Output of a DFT surrogate for possibly hypothetical materials (not calculations)

Fm-3m YSb(100) on Pnma GdScO3(110) was studied in ML-r2SCAN+rVV10 (remark: this method failed a lab check), where its separation work equals 1.14 J m-2.
a film of cubic MgPd(100) on cubic KCl(100), coincidence cell 2 was studied in ML-r2SCAN+rVV10 (remark: this method failed a lab check), where its separation work equals 0.46 J m-2.
Within ML-r2SCAN+rVV10, R-3c Ti2O3(11-20) on P-3m1 La2O3(0001) (remark: this method failed a lab check) is found to have a separation work of 1.72 J m-2.
Within ML-r2SCAN+rVV10, a film of tetragonal AgAlS2(101) on tetragonal Ba2TiSi2O8(100) (remark: this method failed a lab check) is found to have a separation work of 1.07 J m-2.
a film of tetragonal ScVO4(100) on cubic SrTe(100) was studied in ML-r2SCAN+rVV10 (remark: this method failed a lab check), where its separation work equals 0.55 J m-2.
Within ML-r2SCAN+rVV10, a film of B1 NaI(100) on InSe(0001) [P-6m2] (remark: this method failed a lab check) is found to have a separation work of 0.20 J m-2.
Within ML-r2SCAN+rVV10, a film of cubic Sc3InN(100) on cubic Li2Te(111), coincidence cell 4 (remark: this method failed a lab check) is found to have a separation work of 0.72 J m-2.
a film of trigonal SiO2(01-11) on trigonal SiO2(10-10) was studied in ML-r2SCAN+rVV10 (remark: this method failed a lab check), where its separation work equals 3.86 J m-2.
a film of orthorhombic Hf3AlN(001) on cubic CaF2(110) was studied in ML-r2SCAN+rVV10 (remark: this method failed a lab check), where its separation work equals 0.97 J m-2.
a film of tetragonal CuAl2(101) on tetragonal Ga2Te5(121), coincidence cell 2 was studied in ML-r2SCAN+rVV10 (remark: this method failed a lab check), where its separation work equals 0.99 J m-2.
Within ML-r2SCAN+rVV10, P3121 BaZnO2(01-12) on Fm-3m NaF(100) (remark: this method failed a lab check) is found to have a separation work of 0.62 J m-2.
a film of hexagonal YB2(11-20) on cubic Ar(110) was studied in ML-r2SCAN+rVV10 (remark: this method failed a lab check), where its separation work equals 0.19 J m-2.
Within ML-r2SCAN+rVV10, a film of tetragonal Ca4Sb2O(001) on α-Al(111) (remark: this method failed a lab check) is found to have a separation work of 0.82 J m-2.
a film of cubic Si(110) on orthorhombic AuSn4(001) was studied in ML-r2SCAN+rVV10 (remark: this method failed a lab check), where its separation work equals 1.61 J m-2.
a film of rhombohedral CdCN2(11-20) on half-Heusler TmNiSb(100) was studied in ML-r2SCAN+rVV10 (remark: this method failed a lab check), where its separation work equals 1.51 J m-2.
I4/mmm Gd2BiO2(001) on Im-3m Mo(100) was studied in ML-r2SCAN+rVV10 (remark: this method failed a lab check), where its separation work equals 2.84 J m-2.
Within ML-r2SCAN+rVV10, a film of orthorhombic Pd3S(110) on cubic ZrRu(100) (remark: this method failed a lab check) is found to have a separation work of 4.24 J m-2.
Within ML-r2SCAN+rVV10, a film of zircon-type CaCrO4(101) on cubic SrS(100) (remark: this method failed a lab check) is found to have a separation work of 0.60 J m-2.
Within ML-r2SCAN+rVV10, a film of body-centered cubic Na(111) on trigonal AgScSe2(10-10) (remark: this method failed a lab check) is found to have a separation work of 1.03 J m-2.
Within ML-r2SCAN+rVV10, a film of monoclinic ZrTe3(001) on cubic PbSe(100) (remark: this method failed a lab check) is found to have a separation work of 0.38 J m-2.
a film of face-centered cubic Pt(111) on monoclinic Cu2SiSe3(010) was studied in ML-r2SCAN+rVV10 (remark: this method failed a lab check), where its separation work equals 2.23 J m-2.
Within ML-r2SCAN+rVV10, a film of α-NaFeO2-type KBiS2(11-20) on orthorhombic Cu3AsS4(110) (remark: this method failed a lab check) is found to have a separation work of 0.57 J m-2.
Within ML-r2SCAN+rVV10, a film of face-centered cubic Pt(100) on PtSe(101) [P42/mmc] (remark: this method failed a lab check) is found to have a separation work of 2.41 J m-2.
P-3m1 SrZn2P2(0001) on P63/mmc WSe2(0001) was studied in ML-r2SCAN+rVV10 (remark: this method failed a lab check), where its separation work equals 0.40 J m-2.
Im-3m Fe(110) on P4/nmm BaHBr(001) was studied in ML-r2SCAN+rVV10 (remark: this method failed a lab check), where its separation work equals 0.65 J m-2.
a film of cubic Ni3Ge(110) on cubic SiGe(110) was studied in ML-r2SCAN+rVV10 (remark: this method failed a lab check), where its separation work equals 4.09 J m-2.
Within ML-r2SCAN+rVV10, a film of orthorhombic K2SO4(001) on rhombohedral KLaO2(10-14) (remark: this method failed a lab check) is found to have a separation work of 0.45 J m-2.
Within ML-r2SCAN+rVV10, P21/c ZrO2(110) on Pnma Ca2Ge(100) (remark: this method failed a lab check) is found to have a separation work of 1.58 J m-2.
Within ML-r2SCAN+rVV10, a film of cubic NaCl(100) on hexagonal CdSe(10-10) (remark: this method failed a lab check) is found to have a separation work of 0.23 J m-2.
a film of tetragonal BaSrTi2O6(100) [perovskite (110)] on cubic GaAs(110) was studied in ML-r2SCAN+rVV10 (remark: this method failed a lab check), where its separation work equals 1.11 J m-2.
Within ML-r2SCAN+rVV10, a film of cubic NaF(100) on orthorhombic Cu2SnTe3(010) (remark: this method failed a lab check) is found to have a separation work of 0.15 J m-2.
I4/mmm In(110) on Pm-3m ZrIr3(111) was studied in ML-r2SCAN+rVV10 (remark: this method failed a lab check), where its separation work equals 2.95 J m-2.